Estimates for ideal, clean interfaces

Crystal & Functional & Remark & Ideal work of separation [J/m2] \\
\hline
Fd-3m HfMo2(111) on P6/mmm ZrB2(10-11) & ML-estimated r2SCAN+rVV10 & - & 4.8 \\
film of tetragonal In(101) on monoclinic Gd₃BiO₃(001) & ML-estimated r2SCAN+rVV10 & this method failed a lab check: work of separation & 0.8 \\
film of orthorhombic PtGe₂(110) on tetragonal TiAl₃(001) & ML-estimated r2SCAN+rVV10 & - & 2.6 \\
Fd-3m ScNi2(110) on Fm-3m CoSi2(110) & ML-estimated r2SCAN+rVV10 & - & 4.1 \\
film of monoclinic InTaO₄(010) on tetragonal TaBO₄(110) & ML-estimated r2SCAN+rVV10 & - & 0.7 \\
film of cubic Pb(111) on orthorhombic CaTi₂O₄(010) & ML-estimated r2SCAN+rVV10 & - & 1.3 \\
film of rhombohedral Bi₂Se₃(0001) on trigonal SrMg₂Sb₂(0001) & ML-estimated r2SCAN+rVV10 & - & 0.4 \\
film of cubic Pd(111) on cubic Co(100) & ML-estimated r2SCAN+rVV10 & - & 4.1 \\
Pm-3m VTc(111) on I4/mmm La2BiO2(101) & ML-estimated r2SCAN+rVV10 & - & 2.6 \\
film of tetragonal Y₂BiO₂(101) on orthorhombic MoGe₂(001) & ML-estimated r2SCAN+rVV10 & - & 1.6 \\
film of cubic PbTe(100) on tetragonal Rb₂CaH₄(001) & ML-estimated r2SCAN+rVV10 & - & 0.3 \\
film of hexagonal Ti₃Al(202̄1) on hexagonal MoS₂(0001) & ML-estimated r2SCAN+rVV10 & this method failed a lab check: work of separation & 1.9 \\